Estimated by a model fitted to DFT

fcc Au(100) on top of hcp Os(10-11)
functional: ML-predicted r2SCAN+rVV10
work per unit area to separate the interface into two free surfaces: 3.61 J/m^2

rhombohedral CaPtF<sub>6</sub>(01-12) on top of tetragonal HgCdTe<sub>2</sub>(100) [zincblende (110)]
functional: ML-predicted r2SCAN+rVV10
work per unit area to separate the interface into two free surfaces: 0.38 J/m^2

rhombohedral CrI<sub>3</sub>(0001) on top of rhombohedral KYS<sub>2</sub>(0001)
functional: ML-predicted r2SCAN+rVV10
work per unit area to separate the interface into two free surfaces: 0.27 J/m^2

Im-3m V(100) on P-3m1 SrMg2As2(0001)
functional: ML-predicted r2SCAN+rVV10
remark: this method failed a lab check: work of separation
work per unit area to separate the interface into two free surfaces: 1.93 J/m^2

cubic Xe(110) on top of eulytite-type Bi<sub>4</sub>Ge<sub>3</sub>O<sub>12</sub>(110)
functional: ML-predicted r2SCAN+rVV10
work per unit area to separate the interface into two free surfaces: 0.26 J/m^2

P63/mmc Ru(10-11) on Im-3m Cr(110)
functional: ML-predicted r2SCAN+rVV10
work per unit area to separate the interface into two free surfaces: 5.21 J/m^2

rhombohedral KNdS<sub>2</sub>(10-14) on top of hexagonal BeO(10-10)
functional: ML-predicted r2SCAN+rVV10
work per unit area to separate the interface into two free surfaces: 0.78 J/m^2

Pnma NiSi(011) on Pnma Sr2Ge(100)
functional: ML-predicted r2SCAN+rVV10
remark: this method failed a lab check: work of separation
work per unit area to separate the interface into two free surfaces: 1.8 J/m^2